# A fitted model's guesses for materials that may not exist

Calculations on the cubic AgCl(111)/cubic ErNiSb(110) interface with ML-r2SCAN+rVV10 with HSE06 band edges (remark: 4f levels left out) yield a band offset VBM(AgCl) − VBM(ErNiSb) of -1.94 eV.
With ML-r2SCAN+rVV10 with HSE06 band edges, we obtain for the cubic AgBr(100)/cubic PbSe(110) interface a band offset VBM(AgBr) − VBM(PbSe) of -0.78 eV.
With ML-r2SCAN with hybrid band edges, we obtain for the InP–a-Mg₀.₈Ga₀.₂O₁.₁ interface (remark: a learned potential made the glass; this method failed a lab check) a ΔEc (Mg₀.₈Ga₀.₂O₁.₁ relative to InP) of 1.70 eV.
With ML-r2SCAN+rVV10, we obtain for the interface between Ir(111) and Hf-terminated SrHfO₃(010) (remark: this method failed a lab check) a work of separation of 1.56 J m⁻².